Values estimated by a neural network

BrF5 (#36), (110) surface plane; ML-r2SCAN meta-GGA; ionization energy 9.56 eV
Rb3LuSb2O6 (#164), temperature: 300 K; ML-r2SCAN+U; κL (isotopically pure) 2.62 W/m·K
BeSnP2 (I-42d), (110) surface; ML-r2SCAN meta-GGA; ionization energy 5.52 eV
RbBiSe2 (#166), (10-14) surface plane; ML-r2SCAN meta-GGA; surface energy per unit area 0.22 J/m2
amorphous Sc67Y19Si14 oxide; ML-HSE06 hybrid DFT (remark: a learned potential made the glass); estimated band gap (tail states included) 5.23 eV
Pt(111) in contact with β-YF3-structured YF3(111); ML-r2SCAN+rVV10 with HSE06 band edges; n-type barrier height 5.29 eV
Tc (I4/mmm), dilute Hf solute; ML-r2SCAN meta-GGA; solution enthalpy referenced to the pure solute element -0.70 eV
Os(10-10) contact to 1L-ZrNCl; ML-r2SCAN+rVV10; unrelaxed interfacial cleavage energy 0.46 J/m2
amorphous MgO-SiO2-La2O3-Al2O3 (molar ratio 45.7:30.9:13:10.5); ML-r2SCAN meta-GGA (remark: a learned potential made the glass); energy of formation (E_form) -3.16 eV per atom
Be on amorphous SiO2; ML-r2SCAN meta-GGA (remark: a learned potential made the glass); work of separation with slabs frozen at the interface geometry 1.79 J/m2
interface of GaP with AlP1−xSbx (x = 0.125) on Al0.3125Ga0.6875P(001); ML-HSE06 + SOC (remark: this method failed a lab check); ΔEv (first layer relative to the second layer) -0.05 eV
YIr/Si(111), with segregated Zn; ML-r2SCAN meta-GGA; interfacial energy per unit area (γ_int) -0.20 J/m2
Ca3Al3P3PdPt8 (R-3m); ML-DFT (PBEsol); compression modulus 146 GPa
Al2VO4(PO4) (#5), neutral P-site vacancy, P-rich regime; ML-r2SCAN meta-GGA; ΔEf 12.94 eV
amorphous Al2O3-La2O3-TiO2 (molar ratio 47.2:38:14.8); ML-r2SCAN meta-GGA (remark: a learned potential made the glass); estimated band gap (tail states included) 3.71 eV
ordered Cd0.75Zn0.25S (#121); ML-r2SCAN meta-GGA; r2SCAN-calculated ε_inf 5.50
amorphous Ag43Te42Se15; ML-r2SCAN meta-GGA (remark: a learned potential made the glass); static dielectric constant ε0 27.2
NbMn2Zn2 (#59); ML-r2SCAN meta-GGA; formation energy -0.04 eV per atom
Sc3Ti6GaFe2O20 (P21); ML-HSE06 hybrid DFT; estimated band gap 2.47 eV
amorphous TeO2-SiO2-Al2O3 (molar ratio 53.7:32:14.3); ML-r2SCAN with HSE06's shift (remark: a learned potential made the glass; this method failed a lab check); estimated Tauc-plot optical bandgap 3.95 eV
CaTi2O4-type MgAl2O4, Li incorporated on the Mg sublattice; ML-r2SCAN with HSE06 band edges (remark: further charges may be stable); transition level ε(0/1-) measured from the VBM 1.52 eV
interface of LaScxIn1−xO3 (x = 0.5) with BaxPb1−xZrO3 (x = 0.5) on BaZrO3(001); an ML model of a dielectric-dependent hybrid + SOC (remark: this method failed a lab check); ΔEv (first layer relative to the second layer) -0.38 eV
SrGa2Al3 (C2/m), (20-1) surface; an ML model of the study of adsorption in HSE06+D4 (starting from r2SCAN's structures); HSE06-D4 adsorption energy of CH3 0.25 eV
BeSiN2 (#26), Li incorporated on the Be sublattice; an ML model of the study of a defect (r2SCAN+rVV10, against HSE06's band edges) (remark: further charges may be stable); defect formation energy for a midgap Fermi level, minimized over the allowed atomic chemical potentials 0.38 eV